Machine-learning estimates, not calculations

monoclinic ZrO2 [P21/c], La_Zr substitutional defect paired with the P_O substitutional defect at nearest-neighbour distance
functional: ML-HSE06
energy gain upon La_Zr(-1) + P_O(+2) → La_Zr–P_O(+1): 0.91 eV

θ-Al2O3, complex of gallium at an aluminum site and a scandium atom occupying an aluminum site
functional: surrogate HSE06
binding energy (positive if they attract) (Fermi level at mid-gap): 0.01 eV